Calculated results with some random noise added

| crystal | space group | system | method | remark | binding energy (positive if they attract) (Mg_Hf(0) + Ta_Hf(+1) → Mg_Hf–Ta_Hf(+1)) [eV] |
|---|---|---|---|---|---|
| polar orthorhombic HfO2 | Pca21 | Mg on Hf's site next to Ta on Hf's site | approximate HSE06 | the host may rearrange around Mg_Hf–Ta_Hf(+1); the host may rearrange around Mg_Hf(0) | 0.67 |